Output of a DFT surrogate for possibly hypothetical materials (not simulated directly):

Calculations on CaCu4Ga (space group P-6m2, hexagonal) with ML-r2SCAN yield a shear modulus of 42 GPa.
Calculations on Fr2Mg3Be2H12 (space group P3, trigonal) with ML-r2SCAN yield a me* of 0.6 m_0.